Estimated by a model fitted to DFT

## 4H-SiC (P6₃mc), V_C-mediated Li_C diffusion, +1 charge state
surrogate HSE06 results
migration barrier: 4.24 eV